Wherever a method is named below, the value is a machine-learned estimate of what it would give, not a calculation or measurement. Some random noise has been added.

We report the ML-estimated HSE06 binding energy (positive means attraction) for neutral defects for the O–Zn complex (O_i–Zn_i) in zinc blende Si0.5Ge0.5 (ordered arrangement of the alloy atoms) as about 0.55 eV.
For a dopant-vacancy complex of composition C3SeV in germanium, we find the ML-estimated HSE06 total binding energy (fully separated minus clustered, neutral charge states throughout) to be about 3.2 eV.
The ML-estimated HSE06 interstitial trapping energy for a single C interstitial attached to a vacancy decorated with three Ga on adjacent substitutional sites in diamond cubic Si (Fd-3m) (remark: all defects neutral) is about 4.8 eV.
Property: pair binding energy (neutral pair from neutral constituents, energy released on pairing); system: the magnesium-nitrogen pair (Mg(Si)–Nᵢ) in zinc-blende GeSi (F-43m, ordered alloy structure); ML-estimated HSE06 value: 1.5 eV.
Checked the ML-estimated HSE06 pair binding energy (neutral defects, positive means attraction) for the Mg–Zr complex (Mg_{Ge}–Zr_{i}) in Ge and got 2.47 eV.
In the ML-estimated HSE06 description of W on Ge's site next to interstitial vanadium in diamond-cubic Ge (Fd-3m), the binding energy (positive if they attract) (between neutral defects) is 2.6 eV.
What does ML-estimated HSE06 give for the binding energy Eb (neutral pair from neutral constituents, isolated defects minus complex) of a nearest-neighbor Fe_Si–La_Si pair in zinc-blende SiGe (ordered alloy phase)? 1.1 eV.
